Co3N (P-6m2) by ML-HSE06 → estimated band-gap energy 0.00 eV